compound	method	remark	electron barrier [eV]
amorphous Hf0.7Tb0.3O1.35N0.34 on GaN	ML-r²SCAN with hybrid band edges	a learned potential made the glass; this method failed a lab check; 4f levels left out	1.3
amorphous Ta0.9Hf0.1O2.45 on 4H-SiC	ML-r²SCAN with hybrid band edges	a learned potential made the glass; this method failed a lab check	0.4
N0.8Sc0.2O2.3/GaN interface	ML-r²SCAN with hybrid band edges	a learned potential made the glass; this method failed a lab check	2.6
Mg0.8Al0.2O1.1/GaN interface	ML-r²SCAN with hybrid band edges	a learned potential made the glass; this method failed a lab check	1.2
Si0.2Sn0.8O2/4H-SiC interface	ML-r²SCAN with hybrid band edges	a learned potential made the glass; this method failed a lab check	-1.6
Al0.5La0.5O0.91N0.39/ML MoS2 interface	ML-r²SCAN with hybrid band edges	a learned potential made the glass; this method failed a lab check	2.7
Zr0.7Al0.3O1.85/AlGaAs2 interface	ML-r²SCAN with hybrid band edges	a learned potential made the glass; this method failed a lab check	1.0
amorphous Sr2Pr2O7 on GaAs	ML-r²SCAN with hybrid band edges	a learned potential made the glass; this method failed a lab check; 4f levels left out	1.7